# Surrogate-model predictions for materials that may not exist

[ML-r2SCAN+rVV10] rhombohedral As(0001)/monoclinic ScAl3N4(010) [wurtzite (11-20)] junction (remark: this method failed a lab check): work of separation W_sep = 0.6 J/m²
[ML-HSE06+SOC] In0.3125Al0.1875Ga0.5N/AlGaN (Al fraction 0.75) interface, pseudomorphic on GaN(0001) (remark: this method failed a lab check): conduction-band offset (second layer minus the first layer) = 1.5 eV
[ML-r2SCAN with HSE06 band edges] AlGaN2(10-10) with a VCoSi overlayer (remark: this method failed a lab check): Schottky barrier Φn = 1.7 eV
[ML-r2SCAN+rVV10] Rb3Zn2Sn2 (No. 166), (0001) face: WF = 1.8 eV